# Approximate values from a learned model for possibly hypothetical materials (not calculations)

ML-r2SCAN+rVV10 with HSE06 band edges run on potassium tin sulfide KSnS3 in P-1, S vacancy defect (remark: further charges may be stable) finished: transition level ε(0/-1) measured from the VBM = 2.2 eV
ML-r2SCAN with HSE06 band edges run on copper zinc gallium selenide CuZn2GaSe4 in I-42m, Se vacancy defect (remark: further charges may be stable) finished: transition level ε(0/-1) measured from the VBM = 1.6 eV